Properties predicted by machine learning for possibly hypothetical materials (not first-principles results):

At the ML-r2SCAN meta-GGA level, BiRhTaO6 (P312) shows a cohesive energy of 5.43 eV/atom.

At the ML-r2SCAN meta-GGA level, SrCuHgF6 (C2) shows a cohesive energy of 3.77 eV/atom.